Learned estimates of DFT results for real and hypothetical materials:

Q: What does ML-r2SCAN meta-GGA give for a (11-24)-oriented surface of ThBaPa [P63/mmc]?
A: The workfunction is 2.82 eV.

Q: What does ML-r2SCAN meta-GGA give for the (110) surface of AgZnCo4Se8 [F-43m]?
A: The workfunction is 5.25 eV.